# ML estimates for materials that may not exist

Q: What does an ML model of a learned potential give for amorphous La$_2$O$_3$-SiO$_2$-TiO$_2$-Al$_2$O$_3$ (molar ratio 32.4:48.3:13.8:5.5)?
A: The density is 4.61 g/cm^3.

Q: What does an ML model of a learned potential give for amorphous As$_{54}$S$_{39}$Se$_7$?
A: The density is 3.48 g/cm^3.

Task: estimate the ML model of a learned potential result for amorphous Al$_2$O$_3$-Y$_2$O$_3$-SiO$_2$ (molar ratio 34.7:26.6:38.7).
Answer: density 3.60 g/cm^3

Task: estimate the ML model of a learned potential result for amorphous As46Ga3Se33S18.
Answer: density 3.98 g/cm^3

Task: estimate the ML model of a learned potential result for amorphous Te$_{73}$Sb$_{14}$Ga$_{13}$.
Answer: density 5.73 g/cm^3

Q: What does an ML model of a learned potential give for amorphous Ge$_{40}$S$_{36}$As$_{24}$?
A: The density is 3.91 g/cm^3.

Task: estimate the ML model of a learned potential result for amorphous SiO$_2$-Sc$_2$O$_3$-MgO (molar ratio 82.2:11.1:6.7).
Answer: density 2.46 g/cm^3

Q: What does an ML model of a learned potential give for amorphous Sr59Mg35Ti6 oxide?
A: The density is 3.97 g/cm^3.